# Predictions of a model fitted to DFT

| Crystal | Symmetry | Theory | Static dielectric constant |
|---|---|---|---|
| zincospiroffite (Zn₂Te₃O₈) | - | ML-DFT-r2SCAN | 16.0 |
| monoclinic Na₂B₁₂H₁₂ | - | ML-DFT-r2SCAN | 4.46 |
| Ag2 Ba2 Lu1 Sc1 Te6 | Cc | ML-r²SCAN and r²SCAN+rVV10 | 16.8 |
| B1 Ge1 O5 Sc1 | P2₁/c | ML-HSEsol | 10.6 |
| C2H8Ba2Cl6LiTcO | Cmcm | ML-r²SCAN and r²SCAN+rVV10 | 7.6 |
| In1 La1 O7 Si2 | C2 | ML-DFT-r2SCAN | 10.5 |
| Be1 Cr1 Nd3 S7 | P6₃ | ML-r²SCAN and HSE06 | 15.1 |
| BaH3RuS | P-1 | ML-r²SCANh | 12.9 |
| Na1 S3 Tl1 | P1̄ | ML-r²SCAN+rVV10 | 15.8 |
| Al2 Hg1 S4 | Fd3̄m | ML-r²SCAN and r²SCAN+rVV10 | 13.3 |
| Ca1 Ga2 Mg15 Se3 Te16 | P4/nmm | ML-r²SCAN and r²SCAN+rVV10 | 10.2 |
| Cs3RbAu4 | P-3m1 | ML-DFT-r2SCAN | 9.1 |
| Hf1 Ho1 O6 Ta1 | P2₁2₁2₁ | ML-DFT-HSE06 | 22.1 |
| Cu1 Na1 Se1 Te1 | Cc | ML-r²SCAN and r²SCAN+rVV10 | 15.4 |
| Na1 O4 Sc1 Zr1 | I4/mmm | ML-DFT-r2SCAN | 23.9 |
| ZnF2 | Pa-3 | ML-DFT-r2SCAN | 10.4 |